Estimated by a model fitted to DFT

| Formula | Method | Work of separation [J/m²] |
|---|---|---|
| Pnma BeAl2O4(100) on P63/mmc SrAgP(10-12) | ML-predicted r2SCAN+rVV10 | 2.2 |